## melt-quenched amorphous strontium silicon oxynitride (Sr<sub>0.53</sub>Si<sub>0.47</sub>O<sub>0.735</sub>N<sub>0.49</sub>)
ML-r2SCAN results
remark: a learned potential made the glass
estimated band gap including tail states: 2.57 eV

## V<sub>4</sub>O<sub>9</sub> in C2/c, monoclinic
ML-r2SCAN results
ΔE<sub>f</sub>: -2.53 eV atom⁻¹